## Ag(111)/ZnWO4(010) interface
ML-r²SCAN+rVV10 with HSE06 band edges results
Schottky barrier to the conduction band: 0.68 eV